Machine-learning estimates, not calculations

ML-r2SCAN+rVV10 predicts that BiGaO3 (010) on an YTaO4 (001) substrate has an ideal work of separation of 0.41 J/m2. ML-r2SCAN+rVV10 predicts that Cu3Au (110) on a Ru (10-11) substrate has an ideal work of separation of 3.86 J/m2. ML-r2SCAN+rVV10 gives Pt2Te3 (0001) on a HfGeO4 (001) substrate (remark: this method failed a lab check: work of separation) an ideal work of separation of 0.35 J/m2. ML-r2SCAN+rVV10 gives Sc5Si3 (10-10) on a CsAgO (110) substrate (remark: this method failed a lab check: work of separation) an ideal work of separation of 2.01 J/m2. ML-r2SCAN+rVV10 predicts that PaN (100) on a SrSb2O6 (10-11) substrate (remark: this method failed a lab check: work of separation) has an ideal work of separation of 3.17 J/m2. ML-r2SCAN+rVV10 gives hexagonal YSi2 (11-20) on a Mo3Ga (110) substrate an ideal work of separation of 4.07 J/m2. ML-r2SCAN+rVV10 predicts that Y4C5 (100) on a LaCd (110) substrate has an ideal work of separation of 1.44 J/m2. ML-r2SCAN+rVV10 gives BeTe (110) on a Cu2CdGeSe4 (001) substrate an ideal work of separation of 0.3 J/m2. ML-r2SCAN+rVV10 gives CoPt (001) on a BaSrTi2O6 (100) [perovskite (110)] substrate (remark: this method failed a lab check: work of separation) an ideal work of separation of 1.59 J/m2. ML-r2SCAN+rVV10 gives CoPt (001) on a Ti2O (01-11) substrate an ideal work of separation of 4.14 J/m2. ML-r2SCAN+rVV10 predicts that Pd2Si (0001) on a Ca4Sb2O (001) substrate (remark: this method failed a lab check: work of separation) has an ideal work of separation of 1.43 J/m2. ML-r2SCAN+rVV10 predicts that InGaN2 (100) [wurtzite (11-20)] on a ZnO (11-20) substrate has an ideal work of separation of 3.43 J/m2. ML-r2SCAN+rVV10 gives Ru (0001) on a PdHg (111) substrate an ideal work of separation of 3.08 J/m2. ML-r2SCAN+rVV10 gives Co (0001) bonded to V-ended SrVO3 (001) (remark: this method has passed no lab check, and failed one on pairs that react) an ideal work of separation of 1.97 J/m2. ML-r2SCAN+rVV10 predicts that Mo3Si (110) on a hexagonal NbN (10-11) substrate has an ideal work of separation of 4.84 J/m2. ML-r2SCAN+rVV10 predicts that Nb (100) on a SrSn (001) substrate has an ideal work of separation of 1.96 J/m2. ML-r2SCAN+rVV10 gives Pt2Si (112) on a RuB2 (110) substrate an ideal work of separation of 3.39 J/m2. ML-r2SCAN+rVV10 predicts that P21/c MoO2(010) on P4/ncc Sr3SiO5(110) (remark: this method failed a lab check: work of separation) has an ideal work of separation of 1.53 J/m2. ML-r2SCAN+rVV10 gives HfH2 (101) on a CoPt (100) substrate an ideal work of separation of 3.75 J/m2. ML-r2SCAN+rVV10 gives F-43m BP(110) on P41212 TeO2(101) an ideal work of separation of 1.12 J/m2. ML-r2SCAN+rVV10 predicts that P63/mmc NiSb(10-11) on F-43m CdSe(100) (remark: this method failed a lab check: work of separation) has an ideal work of separation of 1.19 J/m2. ML-r2SCAN+rVV10 gives CaBr2 (010) on a GeSe (100) substrate an ideal work of separation of 0.18 J/m2. ML-r2SCAN+rVV10 predicts that Rb2PtS2 (001) on a cubic ZnS (110) substrate has an ideal work of separation of 0.32 J/m2. ML-r2SCAN+rVV10 gives P42/mnm IrO2(101) on C2/m Y2Si2O7(010) (remark: this method failed a lab check: work of separation) an ideal work of separation of 1.24 J/m2.